Surrogate-model predictions for possibly hypothetical materials (not first-principles results):

- vanadia (V2O5) (Cc), Mo on the vanadium site (Mo_V): ML-HSE (remark: further charges may be stable) transition level above valence band (+1/0) 2.57 eV
- a-Si0.85Mg0.15O1.85: ML-r²SCAN (remark: a learned potential made the glass) predicted gap with tail states 4.66 eV
- amorphous Hf43Si32Zr16Ta9 oxide: ML-r²SCAN (remark: a learned potential made the glass) static dielectric constant 12.8
- (101)-oriented Nb3Fe3AsP2 surface (Pnma): ML-r²SCAN+rVV10 surface energy 2.39 J/m2
- beryllium selenate (BeSeO4) (I-4), (112) surface plane: an ML model of the study of adsorption in HSE06+D4 (starting from r²SCAN's structures) adsorption energy of OH by HSE06+D4 1.98 eV
- monolayer ZrS3/NbSe2 interface: ML-r²SCAN+rVV10 unrelaxed work of separation 0.27 J/m²
- Al2TaN3 (P3m1), interstitial N: ML-r²SCAN with HSE06 band edges (remark: further charges may be stable) transition level above valence band (0/-1) 0.43 eV
- Tl(0001) deposited on Zr-terminated CaZrO3(010): ML-r²SCAN+rVV10 with HSE06 band edges electron barrier 1.99 eV